Within an ML model of a dielectric-dependent hybrid + spin-orbit coupling, Ba0.5Pb0.5HfO3/KNbO3 on LaScO3(001) (remark: this method failed a lab check) is found to have a hole barrier from the first layer into the second of 0.4 eV.